non-crystalline In21Si62Te17 (at.%); ML-r2SCAN+rVV10 (remark: a learned potential made the glass); material density 4.4 g/cm^3
Mg3Te2S in P4_32_12, No. 96; ML-DFT-r2SCAN; average LTC at 300 K excluding isotope scattering, from r2SCAN Boltzmann transport calculations 6 W/m·K
Bi2Al4S9 in Pbam, No. 55, Pb_Bi defect; ML-DFT-HSE06 (remark: further charges may be stable); (0/-1) charge transition level above the VBM 0.6 eV
Rb4LiMg3F12 in Im-3m, No. 229; ML-DFT-r2SCAN; ωp 0.7 eV
Cr(110)/1L-phosphorene junction; ML-r2SCAN+rVV10; Wad (unrelaxed) 5.0 J/m²
WGe2–GaAs(110) interface; ML-r2SCAN with HSE06 band edges (remark: this method failed a lab check); n-type Schottky barrier 0.6 eV
non-crystalline Lu2O3–Nb2O5 (56 mol% Lu2O3, 44 mol% Nb2O5); ML-r2SCAN+rVV10 (remark: a learned potential made the glass); material density 7.1 g/cm^3
HfMn6Ga6 in Imm2, No. 44; ML-DFT-r2SCAN; ωp 1.7 eV
rhombohedral KYS2(10-14)/hexagonal AlN(11-20) stack; ML-r2SCAN+rVV10 (remark: this method failed a lab check); interface separation energy 1.0 J/m²
BaAu2Si2 in I4/mmm; ML-DFT-PBEsol; estimated electronic band gap 0.0 eV
(010)-oriented MgBeSi2N4 surface in Pc, No. 7; ML-DFT-r2SCAN; E_vac − E_VBM 5.3 eV
Cs2CuRh4Sn3 in R32, No. 155; ML-DFT-r2SCAN; estimated electronic band gap 0.0 eV
SrSnO3/Y0.5Bi0.5Sc0.25Lu0.75O3 heterojunction, strained to Ca0.5Pb0.5HfO3 (001); an ML model of a dielectric-dependent hybrid + spin-orbit coupling (remark: this method failed a lab check); Ec(Y0.5Bi0.5Sc0.25Lu0.75O3) - Ec(SrSnO3) 1.7 eV
In0.6875Ga0.3125As0.5P0.5/In0.5Ga0.5As heterojunction, strained to GaSb (001); ML-HSE06 + spin-orbit coupling (remark: this method failed a lab check); Ec(In0.5Ga0.5As) - Ec(In0.6875Ga0.3125As0.5P0.5) -0.2 eV
NbRhTe4 bilayer; ML-r2SCAN+rVV10 (remark: this method failed a lab check); separation work 0.37 J/m²
InGa3As4 in P-43m, In migration by the interstitial mechanism, charge: 3, path: the easiest; ML-r2SCAN on a learned potential's paths; activation energy for migration 0.8 eV
non-crystalline SiO2–P2O5–Y2O3 (62.1 mol% SiO2, 30.3 mol% P2O5, 7.6 mol% Y2O3); ML-r2SCAN with HSE06's shift (remark: a learned potential made the glass; this method failed a lab check); estimated optical band gap Eg from the Tauc plot 7.1 eV
YMg4Au in P-62m, No. 189; ML-DFT-r2SCAN; estimated electronic band gap 0.0 eV
NbN(100)/1L-BiOI junction; ML-r2SCAN+rVV10; Wad (unrelaxed) 0.7 J/m²
Li3BaSrNbN4 in Cc, No. 9; ML-DFT-HSE06; formation energy -0.9 eV per atom
Pb2HgO2Cl2 in C2/m, No. 12; ML-r2SCAN+rVV10; effective hole mass 1.4 m0
K2AgBi2Sb2O10 in C2, No. 5; ML-r2SCAN, quasi-harmonic to first order; average linear CTE at 300 K (r2SCAN) 10 ppm/K
Ba2ScGeN in P21/m, Ge on Sc's site; ML-DFT-HSE06 (remark: further charges may be stable); (+1/0) charge transition level above the VBM 0.4 eV
Ba2(PO4)Br in Pbcm, No. 57; ML-DFT-HSE06; estimated electronic band gap 6.1 eV
Hf2Mg3Mn4Ir in Pmm2; ML-DFT-r2SCAN; ωp 1.9 eV
Zn2Ag2HgGeS6 in Pmmn, No. 59; ML-DFT-r2SCAN; bulk modulus K 59 GPa
RuIr3 in Pm-3m; ML-DFT-r2SCAN; estimated electronic band gap 0.0 eV
perovskite YCrO3(100)/orthorhombic Ag2BaSnSe4(001) stack; ML-r2SCAN+rVV10 (remark: this method failed a lab check); interface separation energy 0.8 J/m²
In0.25Ga0.75As0.375Sb0.625/Al0.8125Ga0.1875Sb heterojunction, strained to GaSb (001); ML-HSE06 + spin-orbit coupling (remark: this method failed a lab check); Ec(Al0.8125Ga0.1875Sb) - Ec(In0.25Ga0.75As0.375Sb0.625) 0.9 eV
Zn0.25Cd0.75Se/Cd0.125Mg0.875Se0.4375Te0.5625 heterojunction, strained to InP (001); ML-HSE06 + spin-orbit coupling (remark: this method failed a lab check); Ec(Cd0.125Mg0.875Se0.4375Te0.5625) - Ec(Zn0.25Cd0.75Se) 1.2 eV
Cd(0001) on Y2SiO5(001) (X2 oxyorthosilicate structure); ML-r2SCAN+rVV10 with HSE06 band edges; n-type Schottky barrier 3.0 eV
amorphous Al2O3 covered by Ni3Pt; ML-DFT-r2SCAN (remark: a learned potential made the glass); W_sep (unrelaxed) 1.5 J/m²